HgLiRb₂Br₅ (space group Cmc2₁, no. 36), (100) face | ML-r²SCAN+rVV10 | IP 6.42 eV